Estimates, from a fitted model

Worth remembering: Na3MgZn8As6P has an ML-estimated band gap of 1.18 eV.

Recall that the ML-estimated E_g of PtCs<sub>2</sub>Cl<sub>4</sub>Br<sub>2</sub> is 2.04 eV.

Datasheet — CdInDySe4
ML-estimated fundamental band gap ........ 2.66 eV

The ML-estimated band gap shown by CsLaGeS<sub>3.6</sub>Se<sub>0.4</sub> (P2<sub>1</sub>2<sub>1</sub>2<sub>1</sub>, #19) is 3.0 eV.